Neural-network predictions for materials that may not exist (not calculations):

Compound  Symmetry  Theory  Remark  Result
P4/nmm SmSF(001) on Pca21 Bi2MoO6(100), fit 2  -  ML-r²SCAN+rVV10 with HSE06 band edges  4f levels left out  conduction offset (film less substrate) -0.03 eV
Np3Zn9In2  Immm  ML-r2SCAN  -  reflectance (650 nm) 61.0 %